Estimates from a network trained on simulations for known or invented materials:

At the ML model of the study of adsorption in HSE06 (starting from r²SCAN's structures) level, the (113) surface plane of Pt3Co2 [P4/mmm] shows a hybrid-DFT (HSE06) adsorption energy for *O of 0.66 eV.